ML-DFT-r2SCAN gives Y3Sc3RhLa2 [I-4, No. 82] a bulk modulus of elasticity of 43 GPa.